Estimates, from a fitted model

For each compound: ML-estimated energy gap [electron-volts]; ML-estimated bulk modulus [GPa]; ML-estimated total thermal conductivity [W/m·K]; ML-estimated formation energy [eV per atom]
W$_{0.92}$Os$_{0.08}$O$_2$ (tungsten osmium oxide): 0.94 262 9.1 -2.0
Mn0.7Cu0.3As2O4: 2.29 44.1 2.66 -1.5
Ca0.95Zn0.05S: 4.42 63 8.3 -2.4
Na$_{0.98}$Ag$_{0.02}$F (sodium silver fluoride): 8.40 47.2 10.0 -2.9
TlCr$_5$Te$_8$ (thallium chromium telluride): 0.18 43.7 1.21 -0.39
KSr$_4$Tb$_3$O$_9$ (potassium strontium terbium oxide): 5.10 95 1.58 -3.3
Sr$_2$LaTaO$_6$ (strontium lanthanum tantalum oxide): 4.58 130 1.85 -3.4
K$_{0.3}$Cs$_{0.7}$ErS$_2$ (potassium cesium erbium sulfide): 3.78 46.6 2.01 -2.1
Mo$_{1.4}$Cr$_{0.6}$O$_2$F$_3$: 1.35 76 3.20 -2.4
GeGa: 0.72 59 15.9 -0.01
Li2Ge2Se5 (C2/c): 2.10 25.8 1.69 -0.69
InSe$_{0.27}$S$_{0.73}$: 1.75 35.8 2.61 -0.67
Tl4Mo5S17 (P-1): 1.60 24.2 1.48 -0.52
Ge$_{0.26}$TePb$_{0.74}$: 0.34 37.8 1.17 -0.32
Rb(YbS$_2$)$_2$: 2.06 51 1.58 -1.9
Sr$_2$La$_2$CoS$_3$O$_{12}$: 3.50 71 1.84 -2.6